Neural-network predictions for possibly hypothetical materials.

At the ML-DD-RSH-CAM level, a Sn_{Bi} center in orthorhombic Ca2BiO2(AsO4) (Cmc21) (remark: further charges may be stable) shows a charge-state transition level (+/0) referenced to the VBM of 2.92 eV.
At the ML-HSE06 level, F on Te's site in YCuTe2 (P3m1) (remark: further charges may be stable) shows a charge-state transition level (+/0) referenced to the VBM of 1.14 eV.
According to ML-r²SCAN+rVV10 with HSE06 band edges, a S_{Sn} center in orthorhombic AgAlSnS4 (Imma) (remark: further charges may be stable) has a charge-state transition level (+/0) referenced to the VBM of 0.49 eV.
At the ML-r²SCAN with HSE06 band edges level, a V_{O} center in tetragonal Lu2Hf2O5Se2 (I4/mmm) (remark: further charges may be stable) shows a charge-state transition level (+/0) referenced to the VBM of 1.36 eV.
According to ML-HSE06, Sc on Be's site in CdBeSe2 (Pna21) (remark: further charges may be stable) has a charge-state transition level (+/0) referenced to the VBM of 2.52 eV.
At the ML-r²SCAN with HSE06 band edges level, an As_{i} center in orthorhombic BeSi4As5 (Ibam) (remark: further charges may be stable) shows a charge-state transition level (+/0) referenced to the VBM of 0.60 eV.
At the ML-r²SCAN with HSE06 band edges level, a Cu_{Zn} center in monoclinic ZnP2S6 (C2/c) (remark: further charges may be stable) shows a charge-state transition level (+/0) referenced to the VBM of 0.32 eV.
According to ML-HSE06, a V_{P} center in orthorhombic MgSiAsP (I212121) (remark: further charges may be stable) has a charge-state transition level (+/0) referenced to the VBM of 0.97 eV.
According to ML-HSE06, a Rh_{i} center in orthorhombic PtF4 (Fdd2) (remark: further charges may be stable) has a charge-state transition level (+/0) referenced to the VBM of 1.81 eV.
At the ML-r²SCAN with HSE06 band edges level, a Cr_{In} center in cubic In2O3 (Ia-3) (remark: further charges may be stable) shows a charge-state transition level (+/0) referenced to the VBM of 1.66 eV.
According to ML-r²SCAN with HSE06 band edges, a Cu_{i} center in cooperite (PtS) (remark: further charges may be stable) has a charge-state transition level (+/0) referenced to the VBM of 1.64 eV.
According to ML-r²SCAN with HSE06 band edges, a V_{Br} center in rhombohedral RhBr3 (R-3c) (remark: further charges may be stable) has a charge-state transition level (+/0) referenced to the VBM of 0.73 eV.
At the ML-r²SCAN+rVV10 with HSE06 band edges level, a Nd_{Hg} center in tetragonal HgCd3Te4 (P-4m2) (remark: further charges may be stable; 4f levels left out) shows a charge-state transition level (+/0) referenced to the VBM of 1.09 eV.
At the ML-HSE06 level, a Br_{Se} center in rhombohedral GaSe (R3m) (remark: further charges may be stable) shows a charge-state transition level (+/0) referenced to the VBM of 1.30 eV.
According to ML-r²SCAN with HSE06 band edges, a Ni_{Si} center in cubic CsSi (P-43n) (remark: further charges may be stable) has a charge-state transition level (+/0) referenced to the VBM of 0.51 eV.
According to ML-r²SCAN with HSE06 band edges, a Cd_{i} center in cubic CdF2 (Fm-3m) (remark: further charges may be stable) has a charge-state transition level (+/0) referenced to the VBM of 5.07 eV.
According to ML-DD-RSH-CAM, As on S's site in HfS3 (Cmcm) (remark: further charges may be stable) has a charge-state transition level (+/0) referenced to the VBM of 0.98 eV.
At the ML-r²SCAN with HSE06 band edges level, O vacancy in CuMgTe2Se2O10 (P-1) (remark: further charges may be stable) shows a charge-state transition level (+/0) referenced to the VBM of 1.81 eV.
At the ML-DD-RSH-CAM level, Nb on Sc's site in ScNbO4 (I41/amd) (remark: further charges may be stable) shows a charge-state transition level (+/0) referenced to the VBM of 4.97 eV.
According to ML-HSE06, a V_{O} center in orthorhombic AcPr3Sb4O16 (Pna21) (remark: further charges may be stable; 4f levels left out) has a charge-state transition level (+/0) referenced to the VBM of 2.59 eV.
At the ML-HSE06 level, a Ta_{W} center in rhombohedral Ba3W2S9 (R-3c) (remark: further charges may be stable) shows a charge-state transition level (+/0) referenced to the VBM of 0.26 eV.
According to ML-HSE06, S on Hg's site in Cd5SnHg3S10 (P1) (remark: further charges may be stable) has a charge-state transition level (+/0) referenced to the VBM of 0.66 eV.
At the ML-r²SCAN+rVV10 with HSE06 band edges level, a Sn_{In} center in tetragonal Ag2InAlSe4 (I-4) (remark: further charges may be stable) shows a charge-state transition level (+/0) referenced to the VBM of 1.35 eV.
At the ML-HSE06 level, In on Cd's site in Cd7ZnTe8 (F-43m) (remark: further charges may be stable) shows a charge-state transition level (+/0) referenced to the VBM of 1.61 eV.
According to ML-HSE06, an In_{Cd} center in orthorhombic CdBON (Pmc21) (remark: further charges may be stable) has a charge-state transition level (+/0) referenced to the VBM of 2.33 eV.
At the ML-r²SCAN+rVV10 with HSE06 band edges level, a Se_{Te} center in monoclinic Ga2AlTe3 (C2/m) (remark: further charges may be stable) shows a charge-state transition level (+/0) referenced to the VBM of 0.01 eV.
At the ML-r²SCAN with HSE06 band edges level, P on Cs's site in CsGaP2 (P21) (remark: further charges may be stable) shows a charge-state transition level (+/0) referenced to the VBM of 0.47 eV.
According to ML-HSE06, a Sm_{Zn} center in orthorhombic ZnGeN2 (Pna21) (remark: further charges may be stable; 4f levels left out) has a charge-state transition level (+/0) referenced to the VBM of 3.27 eV.
According to ML-HSE06, a S_{Bi} center in tetragonal Hf3Ni4Bi4 (I-42m) (remark: further charges may be stable) has a charge-state transition level (+/0) referenced to the VBM of 0.45 eV.
According to ML-r²SCAN with HSE06 band edges, interstitial O in KRbTl2O4 (P1) (remark: further charges may be stable) has a charge-state transition level (+/0) referenced to the VBM of 1.00 eV.
According to ML-HSE06, a Ga_{i} center in cubic InGa3P4 (P-43m) (remark: further charges may be stable) has a charge-state transition level (+/0) referenced to the VBM of 2.07 eV.
At the ML-HSE06 level, a Sc_{Lu} center in tetragonal LuVO4 (I41/amd) (remark: further charges may be stable) shows a charge-state transition level (+/0) referenced to the VBM of 0.34 eV.